Estimated by a model fitted to DFT

Formula, Theory, Remark, Result
P21/c MoO2(010) on Fd-3m CoAl2O4(111), ML-estimated r²SCAN+rVV10, this method failed a lab check: work of separation, work of interfacial separation 2.1 J/m^2
Fm-3m ScB12(110) on Cmcm VB(010), ML-estimated r²SCAN+rVV10, -, work of interfacial separation 5.8 J/m^2
P6222 TaGe2(10-10) on I4/mmm Pa(110), ML-estimated r²SCAN+rVV10, -, work of interfacial separation 3.4 J/m^2
Fm-3m YH₂(110) on top of Fm-3m Cu(100), ML-estimated r²SCAN+rVV10, -, work of interfacial separation 2 J/m^2
P4/mmm MnPt(101) on I4/mmm NbPd3(112), ML-estimated r²SCAN+rVV10, -, work of interfacial separation 4 J/m^2
NiAl(110) on a HfSiO₄(100) (zircon type) substrate, ML-estimated r²SCAN+rVV10, this method failed a lab check: a work of adhesion's change between two substrates, work of separation (WoS) 0.8 J/m^2
P-3m1 TiTe₂(0001) on top of Im-3m Na(110), ML-estimated r²SCAN+rVV10, -, work of interfacial separation 1 J/m^2
Pm-3m ThTe(100) on top of P2₁3 RuSi(100), ML-estimated r²SCAN+rVV10, this method failed a lab check: work of separation, work of interfacial separation 4.3 J/m^2
I4/mmm NbPd₃(112) on top of Pm-3m Ni₃Si(111), ML-estimated r²SCAN+rVV10, -, work of interfacial separation 4 J/m^2
R-3m Ca₂PI(10-14) on top of Fm-3m MnO(100), ML-estimated r²SCAN+rVV10, -, work of interfacial separation 0.7 J/m^2
Fm-3m Ca(111) on top of P4/mbm Ta₃B₂(111), ML-estimated r²SCAN+rVV10, -, work of interfacial separation 2.5 J/m^2
P2₁/m ZrS₃(001) on top of I4₁/a CaMoO₄(001), ML-estimated r²SCAN+rVV10, -, work of interfacial separation 0.3 J/m^2